Properties predicted by machine learning (not simulated directly):

[ML-DFT (r2SCAN)] BaY2Sn2O7F2 (space group Imm2): static k value = 15.8
[ML-r2SCAN+rVV10] In4Zn7Y4CaSe20 (space group R3m), T = 300 K: lattice contribution to thermal conductivity in the isotopically pure limit = 2.04 W/mK
[ML-r2SCAN+D3] amorphous Se0.42Ge0.29Te0.15S0.14 (remark: a learned potential made the glass): estimated gap without tail states = 1.51 eV
[ML-DFT (r2SCAN)] PtYP (space group P-6m2): electron-phonon resistivity at 300 K = 29.9 μΩ cm